Surrogate-model predictions for real and hypothetical materials.

RuAg₃Si₃ in C2/m, #12
functional: ML-DFT (r2SCAN)
longitudinal sound speed: 4.80 km/s

Ti4NaAlC2 in P1
functional: ML-DFT (r2SCAN)
longitudinal sound speed: 7.26 km/s

Y4Ni3Zr in Pmm2
functional: ML-DFT (r2SCAN)
longitudinal sound speed: 4.16 km/s

Fe₂Y₂Ge₂C in C2/m, #12
functional: ML-DFT (r2SCAN)
longitudinal sound speed: 5.43 km/s

SnZnMgF₆ in P312, #149
functional: ML-DFT (r2SCAN)
longitudinal sound speed: 5.03 km/s

Mg₅Be₁₂Cu₃HPd₁₀ in F-43m, #216
functional: ML-DFT (r2SCAN)
longitudinal sound speed: 5.72 km/s

ZnPd₄AgSc₂ in R-3m, #166
functional: ML-DFT (r2SCAN)
longitudinal sound speed: 4.19 km/s

Ca3Cu2As2 in C2/m
functional: ML-DFT (r2SCAN)
longitudinal sound speed: 4.67 km/s